1. Li (110) on top of litharge-structured SnO (001): ML-r²SCAN+rVV10 with HSE06 band edges Schottky barrier Φn -0.49 eV